Surrogate-model predictions (not calculations):

[ML-r2SCAN+rVV10] HfSi(111)/Pb(111) interface (remark: this method failed a lab check): work of separation = 1.38 J/m^2
[ML-DFT (r2SCAN)] hexagonal AlNiLa3S7 (P6_3), (10-10)-oriented surface, from the bulk band edges: E_vac − E_VBM = 5.58 eV
[ML-DFT (r2SCAN)] Cs12Rb4La4Ce3Sm9S32 (C2/c), (001) surface: surface energy per unit area = 0.35 J/m^2
[ML-HSE06 + spin-orbit coupling] Si0.9375Ge0.0625/Si0.21875Ge0.78125 on GaAs(001) (remark: this method failed a lab check): band offset VBM(Si0.9375Ge0.0625) − VBM(Si0.21875Ge0.78125) = -0.38 eV
[ML-r2SCAN+rVV10 with HSE06 band edges] Fd-3m ScNi2(110) on F-43m ZrCoBi(110) (remark: this method failed a lab check): φ_Bn = 0.58 eV
[ML-DFT (r2SCAN)] orthorhombic W2MoBe2O7 (Pmn2_1): electron effective mass m* = 2.71 m_0
[ML-r2SCAN+rVV10] 1L PtSe2 on an Ag(111) electrode: rigid work of separation = 0.90 J/m^2
[ML-hybrid DFT (HSE06)] monoclinic MnBaP2O7 (P2_1/c), (100)-oriented surface, from the bulk band edges: E_vac − E_VBM = 5.30 eV
[ML-DFT (r2SCAN)] trigonal Ti7Au2N6 (P-3m1): free-carrier plasma frequency = 3.35 eV
[ML-RPBE] orthorhombic HgAuRu (Amm2), (001)-oriented surface: RPBE adsorption energy of H = 0.33 eV
[ML-r2SCAN+U] monoclinic Mn4CaO6 (P2_1): predicted E_gap = 0.84 eV
[ML-DFT (r2SCAN)] monoclinic In2Pt3Pd2 (C2/m): E_f = -0.43 eV per atom
[ML-r2SCAN+rVV10] PdCoO2(01-15)/CaBr2(100) (remark: this method failed a lab check): work of separation = 0.96 J/m^2
[ML-r2SCAN+rVV10, quasi-harmonic to first order] triclinic Pb2Sc3Y3Sr4Se12 (P1): direction-averaged linear expansion coefficient α_L(300 K) computed with the r2SCAN functional = 12.9 ×10⁻⁶ K⁻¹
[ML-r2SCAN+rVV10 with HSE06 band edges] monolayer WS2 on Cu(100) (remark: this method failed a lab check): φ_Bn = 0.64 eV
[ML-r2SCAN+rVV10] monoclinic Sn15Ni15Zr7Te16S21 (P2_1/m): predicted E_gap = 0.00 eV
[ML-HSE06 + spin-orbit coupling] GaAs–InGaAs (6.25% In) heterointerface (substrate: AlAs0.5P0.5(110)) (remark: this method failed a lab check): band offset CBM(In0.0625Ga0.9375As) − CBM(GaAs) = -0.09 eV
[ML-r2SCAN+rVV10] orthorhombic MgCaF4 (Cmc2_1), (010)-oriented surface: E_vac − E_VBM = 8.81 eV
[an ML model of a learned potential] amorphous arsenic-tellurium-selenium (14 at.% As, 61 at.% Te and 25 at.% Se): mass density = 5.31 g/cc
[ML-r2SCAN+rVV10] rhombohedral Nb3TaFe2 (R3m): free-carrier plasma frequency = 3.27 eV
[ML-DFT (r2SCAN)] Zr8P4S3 (C2/m): free-carrier plasma frequency = 2.93 eV
[ML-HSE06 + spin-orbit coupling] GaAs–In0.125Ga0.875As0.1875P0.8125 heterointerface (substrate: AlP0.6875Sb0.3125(001)) (remark: this method failed a lab check): band offset CBM(In0.125Ga0.875As0.1875P0.8125) − CBM(GaAs) = 0.23 eV
[ML-DFT (r2SCAN)] trigonal CsTaP2O8 (P-3m1), (0001)-oriented surface, from the bulk band edges: E_vac − E_VBM = 5.87 eV
[ML-DFT-PBEsol] tetragonal Ba5GeSi2 (I4/mcm), (001)-oriented surface: surface energy per unit area = 0.55 J/m^2